These calculated values have been blurred a little, so none is exact

crystal; symmetry; case; method; migration energy (along [0 1 0]) [eV]
HfO2; P21/c; mobile interstitial K with charge +1, monoclinic; approximate HSE06; 2.45